Approximate values from a learned model (not first-principles results)

Hf<sub>9</sub>Zn<sub>3</sub>Fe<sub>13</sub>Si<sub>12</sub>Ni<sub>6</sub> in C2/m was studied in ML-r2SCAN, where its plasma frequency equals 1.47 eV. Within ML-r2SCAN, Ta<sub>3</sub>W in contact with a-Al<sub>2</sub>O<sub>3</sub> (remark: a learned potential made the glass; this method failed a lab check) is found to have an effective work function of 3.89 eV. Fm-3m Cu(100) on P-31m CaSb2O6(10-12) was studied in ML-r2SCAN+rVV10 (remark: this method failed a lab check), where its work of separation equals 1.49 J/m². CoPd2Cu in Pmmm was studied in ML-r2SCAN, where its formation energy equals -0.02 eV/atom.